# Output of a DFT surrogate for real and hypothetical materials (not first-principles results)

Au5 Cs4 I5 K4 Rb2 (No. 63) by ML-r2SCAN -> modulus of rigidity (G) 5.8 GPa
CdS (Pnma), (010) surface by ML-r²SCAN+rVV10 -> surface energy 0.48 J m-2
AlAs/ZnSe interface on a (001) GaAs substrate by ML-HSE06 with spin–orbit coupling (remark: this method failed a lab check) -> conduction band offset of the second layer with respect to the first layer -0.14 eV
Al1 La6 Y1 (No. 123) by ML-r2SCAN -> bulk modulus B 30.4 GPa
amorphous Cr59B41 oxide by ML-r²SCAN with HSE06's shift (remark: a learned potential made the glass; this method failed a lab check) -> estimated optical band gap (Tauc) 3.85 eV
B2 Rh1 Sc3 (No. 8) by ML-r2SCAN -> estimated band-gap energy 0.00 eV
BaAgAl3 (I4mm) by ML-r²SCAN, quasi-harmonic to first order -> mean linear thermal expansion coefficient at 300 K from r2SCAN 15.7 10⁻⁶/K
Ir4Au3Ga2 (F-43m) by ML-r2SCAN -> unscreened plasma frequency 4.44 eV
Tl2WSe4 (R3) by ML-r²SCAN+rVV10 -> mean κ_lat at 300 K with no phonon–isotope scattering (r2SCAN phonon BTE) 0.324 W m⁻¹ K⁻¹
Cs2Na8Al10HfGe9O40 (P-4) by ML-HSE06 -> high-frequency dielectric constant 2.42
Al0.9375Ga0.0625As0.5P0.5/GaAs interface on a (001) In0.125Ga0.875As substrate by ML-HSE06 with spin–orbit coupling (remark: this method failed a lab check) -> conduction band offset of the second layer with respect to the first layer 0.06 eV
N3 Sr1 Ta1 Zn1 (No. 9) by ML-HSE06 -> static relative permittivity 12.3
Co1 Hf4 Mg1 (No. 57) by ML-r2SCAN -> formation energy per atom -0.05 eV/atom
CsHgAlTe3 (P21/c) by ML-r2SCAN -> hole effective mass m_p* 1.15 m₀
AlxGa1−xP (x = 0.375)/AlAs1−xPx (x = 0.8125) interface on a (001) GaP substrate by ML-HSE06 with spin–orbit coupling (remark: this method failed a lab check) -> conduction band offset of the second layer with respect to the first layer -0.39 eV
a-La0.45Zr0.29Hf0.26O1.775 by ML-r²SCAN+rVV10 (remark: a learned potential made the glass) -> ρ 6.79 g/cm^3